Predictions of a model fitted to DFT:

formula & functional & remark & conduction-band offset (second layer minus the first layer) [eV] \\
\hline
KTa0.5Sb0.5O3/Sr0.5Pb0.5TiO3 on LaAlO3(001) & an ML model of a dielectric-dependent hybrid + SOC & this method failed a lab check & -1.3 \\
Sr0.5Ca0.5TiO3/AgNbO3 on LaAlO3(001) & an ML model of a dielectric-dependent hybrid + SOC & this method failed a lab check & -0.8 \\